crystal & symmetry & theory & remark & result \\
\hline
PtTe2 on AlN(0001) & - & ML-r²SCAN with HSE06 band edges & this method failed a lab check & electron Schottky barrier 1.64 eV \\
tetragonal CuAl2(211)/monoclinic V2O5(001) & - & ML-r²SCAN+rVV10 with HSE06 band edges & this method failed a lab check & electron Schottky barrier 0.22 eV \\
amorphous Ge26.1Al11.7O47.3N14.9 & - & ML-HSE06 & a learned potential made the glass & predicted E_g (with band tails) 3.78 eV \\
Sr13Mn3Cu6Pb9S28 & I-42m & ML-r2SCAN & - & formation energy from the elements -1.41 eV per atom \\
interface of In0.25Al0.75As0.125Sb0.875 with In0.0625Ga0.9375Sb, strained to InP (001) & - & ML-HSE06+SOC & this method failed a lab check & valence-band edge of In0.25Al0.75As0.125Sb0.875 above that of In0.0625Ga0.9375Sb -0.37 eV \\
HgMg3Te4 & P-43m, No. 215 & ML-r2SCAN & - & r2SCAN-calculated ε_inf 6.29 \\
Al2BiLaO6 & R3, No. 146 & ML-r²SCANh & without LO-TO splitting & top zone-centre optical mode 746 cm^-1 \\
orthorhombic inverse perovskite Sr3SiO(100) covered by B1 MgO(100) & - & ML-r²SCAN+rVV10 with HSE06 band edges & - & valence-band edge of MgO above that of Sr3SiO -4.66 eV \\